# Surrogate-model predictions for possibly hypothetical materials (not calculations)

At the ML-r2SCAN level, Ti3GeO (space group R-3) shows a net spin moment of 0.00 μB/atom.